Estimates for ideal, clean interfaces

* film of tetragonal MnGa (001) on pyrite-type PdAs₂ (110): ML-estimated r2SCAN+rVV10 work of separation (WoS) 2.83 J/m²
* film of pyrite-type PdSb₂ (110) on bcc Mo (110): ML-estimated r2SCAN+rVV10 work of separation (WoS) 3.39 J/m²
* film of cubic SrTl (110) on cubic Ba₃SnO (110): ML-estimated r2SCAN+rVV10 work of separation (WoS) 0.75 J/m²
* film of tetragonal Tb₂O₂Te (101) on trigonal BaZnO₂ (101̄0): ML-estimated r2SCAN+rVV10 work of separation (WoS) 1.71 J/m²
* film of cubic V₃Sn (110) on cubic Cs₂PtCl₆ (100): ML-estimated r2SCAN+rVV10 (remark: this method failed a lab check: work of separation) work of separation (WoS) 1.49 J/m²
* film of fcc Al (111) on trigonal AlPO₄ (101̄0): ML-estimated r2SCAN+rVV10 (remark: this method failed a lab check: work of separation) work of separation (WoS) 0.65 J/m²
* Fm-3m Co(100) on P4/mmm MnPt(110): ML-estimated r2SCAN+rVV10 work of separation (WoS) 4.12 J/m²
* Ni (001)/Sr₂TiO₄ (001): ML-estimated r2SCAN+rVV10 (remark: this method failed a lab check: a work of adhesion's change between two substrates) interfacial cleavage energy 1.19 J/m²
* film of rock-salt NaI (110) on cubic BaTe (100): ML-estimated r2SCAN+rVV10 work of separation (WoS) 0.31 J/m²
* film of orthorhombic CoGe₂ (201) on orthorhombic FeP₂ (001): ML-estimated r2SCAN+rVV10 (remark: this method failed a lab check: work of separation) work of separation (WoS) 2.68 J/m²
* film of monoclinic CuAl (001) on cubic Ni₃Ge (110): ML-estimated r2SCAN+rVV10 work of separation (WoS) 4.2 J/m²
* film of orthorhombic PtSi (011) on orthorhombic RuSb₂ (010): ML-estimated r2SCAN+rVV10 (remark: this method failed a lab check: work of separation) work of separation (WoS) 1.91 J/m²
* film of hexagonal MoC (101̄0) on layered LiNbO₂ (0001): ML-estimated r2SCAN+rVV10 (remark: this method failed a lab check: work of separation) work of separation (WoS) 1.32 J/m²
* film of cubic Cu₃Au (111) on tetragonal Zr₂Ni (110): ML-estimated r2SCAN+rVV10 work of separation (WoS) 3.71 J/m²
* film of rhombohedral CdCl₂ (0001) on cubic RbBr (100): ML-estimated r2SCAN+rVV10 work of separation (WoS) 0.16 J/m²
* R-3m NiBr2(0001) on R-3m Sb2Te3(0001): ML-estimated r2SCAN+rVV10 work of separation (WoS) 0.23 J/m²
* film of AuCu3-type TmIn₃ (110) on cubic FeRh (110): ML-estimated r2SCAN+rVV10 work of separation (WoS) 2.6 J/m²
* film of cubic Li₂S (111) on hexagonal MoS₂ (0001): ML-estimated r2SCAN+rVV10 work of separation (WoS) 0.28 J/m²
* film of fcc Pt (111) on chalcopyrite CaGeN₂ (100): ML-estimated r2SCAN+rVV10 (remark: this method failed a lab check: work of separation) work of separation (WoS) 2.81 J/m²
* Au (001)/zinc blende-structured BN (110): ML-estimated r2SCAN+rVV10 (remark: this method failed its lab check) interfacial cleavage energy 0.8 J/m²
* film of γ-Bi₂MoO₆ (100) on orthorhombic Na₂S₅ (110): ML-estimated r2SCAN+rVV10 work of separation (WoS) 0.53 J/m²
* film of B2 TbMg (100) on cubic ScAl₃ (100): ML-estimated r2SCAN+rVV10 work of separation (WoS) 2.36 J/m²
* P4/mbm Nb3B2(100) on Fm-3m Ar(110): ML-estimated r2SCAN+rVV10 (remark: this method failed a lab check: work of separation) work of separation (WoS) 0.17 J/m²
* Pt(111) on YAlO3(010) (orthorhombic perovskite structure): ML-estimated r2SCAN+rVV10 (remark: this method failed a lab check: a work of adhesion's change between two substrates) interfacial cleavage energy 1.98 J/m²